formula & symmetry & system & functional & barrier height for migration [eV] \\
\hline
titanium tungsten carbide (Ti$_{4}$WC$_{5}$) & I4/m & migration of the W vacancy, path: the easiest & ML-r²SCAN+rVV10 on a learned potential's paths & 4.68 \\
yttrium aluminum oxide (Y$_{3}$AlO$_{6}$) & Cmc2$_{1}$ & migration of the Y vacancy, ion charge: 3, path: the easiest & ML-HSE06 on a learned potential's paths & 2.03 \\
yttrium tungsten nitride (YWN$_{3}$) & Ibam & migration of the W vacancy, ion charge: 3, path: the easiest & ML-r²SCAN on a learned potential's paths & 2.21 \\
radium copper oxide (Ra$_{2}$Cu$_{3}$O$_{5}$) & Aea2 & Ra hopping between interstitial positions, ion charge: 2, path: the easiest & ML-HSE06 on a learned potential's paths & 1.21 \\
BaSnSi3O9 & P-6c2 & Ba migration by the vacancy mechanism, charge: 2, path: the easiest & ML-HSE06 on a learned potential's paths & 1.62 \\
Zn$_{2}$CdTeSe$_{2}$ & Cmc2$_{1}$ & Se hopping between interstitial positions, path: the easiest & ML-r²SCAN+rVV10 on a learned potential's paths & 0.41 \\
yttrium gallium nitride (YGa$_{3}$N$_{4}$) & Fdd2 & migration of the Y vacancy, ion charge: 3, path: the easiest & ML-HSE06 on a learned potential's paths & 1.54 \\
Hf5Ge6 & Cmmm & Ge migration by the vacancy mechanism, path: the easiest & ML-r²SCAN on a learned potential's paths & 0.50 \\